| Formula | Symmetry | Functional | Predicted band gap [eV] |
|---|---|---|---|
| CsNi2GeO3(PO4) | R-3 | ML-HSE06 | 4.9 |
| LaInSe2 (lanthanum indium selenide) | Fmmm | ML-HSE06 | 0.6 |
| CsRbNiP (cesium rubidium nickel phosphide) | P21/m | ML-HSE06 | 0.3 |
| Ag3O2 | P-421m | ML-HSE06 | 0.0 |
| ordered BaI1.5Br0.5 | C2/m | ML-HSE06 | 4.7 |
| Cs4U4Ti3Te20P | Pmma | ML-HSE06 | 0.0 |
| RbTiTe2 (rubidium titanium telluride) | R3m | ML-HSE06 | 1.2 |
| Y2O2Te | C2/c | ML-G0W0 with spin-orbit coupling | 2.9 |
| NaAgBe2F6 (sodium silver beryllium fluoride) | C2/c | ML-HSE06 | 5.2 |
| LaAu3TaP3S12 | P1 | ML-HSE06 | 1.9 |
| Rb2Co2USe4 | C2/m | ML-HSE06 | 1.6 |
| GaSeCl | Pbca | ML-HSE06+D3 | 3.9 |